A fitted model's guesses for materials that may not exist (not calculations):

crystal	symmetry	functional	remark	result
InVLiBr$_{6}$	R3, rhombohedral	ML-HSE06	-	estimated energy band gap 2.52 eV
Pt(001) deposited on bixbyite-structured Sc$_{2}$O$_{3}$(110)	-	ML-r²SCAN+rVV10 with HSE06 band edges	-	barrier height Φ$_{Bn}$ 3.01 eV
single-layer PtSe$_{2}$/Zr(0001) interface	-	ML-r²SCAN+rVV10	-	work of adhesion W$_{adh}$ for rigid separation 3.23 J/m^2
In0.125Al0.75Ga0.125N/Mg0.1875Zn0.8125O on GaN(0001)	-	ML-HSE06 + spin-orbit coupling	this method failed a lab check	valence-band offset (In$_{0.125}$Al$_{0.75}$Ga$_{0.125}$N minus Mg$_{0.1875}$Zn$_{0.8125}$O) -0.31 eV